Estimated by a model fitted to DFT

We ran ML-estimated HSE06 on the 1NN complex of S substituting for O with one Lu atom in place of a host Zn atom in wurtzite ZnO and found that its neutral-state association energy is -0.22 eV. When substitutional iron on the silicon sublattice paired with a vacant hafnium site in hafnon, HfSiO4 is calculated with ML-estimated HSE06 (remark: shallow levels aren't counted), the E(-3/-4) − E_VBM is 2.76 eV. We ran estimated r2SCAN on mobile interstitial P carrying total charge -1 in Y2O3 (Ia-3) (bixbyite) and found that its kinetic barrier to long-range diffusion is 1.39 eV. We ran ML-predicted HSE06 on the nearest-neighbour configuration of the C-on-Al substitution and Fe occupying one Al site in alpha-Al2O3 (R-3c) (remark: shallow levels aren't counted) and found that its +3/+2 level, VBM-referenced is 0.16 eV. We ran estimated HSE06 on substitutional silver on the gallium sublattice next to a Si_Sb substitution in zinc-blende GaSb (remark: shallow levels aren't counted) and found that its -1/-2 ionization level above the VBM is 0.38 eV. When the Se_Si-H_i complex in silicon is calculated with ML-HSE06, the binding energy of the pair in charge state 0 is 1.42 eV. We ran ML-estimated HSE06 on Cd at a Hf site paired with Mg in place of one Hf atom in polar orthorhombic HfO2 and found that its association energy for Cd_Hf(-1) + Mg_Hf(-1) → Cd_Hf–Mg_Hf(-2) is 0.89 eV. When a nearest-neighbor pair of a Ta_Hf substitution and a Se_O substitution in Hf0.5Zr0.5O2 in hafnia's polar orthorhombic form, with Hf and Zr in alternate (001) planes is calculated with estimated HSE06, the binding energy (positive if they attract) (Se_O(+6) + Ta_Hf(+1) → Se_O–Ta_Hf(+7)) is -0.58 eV.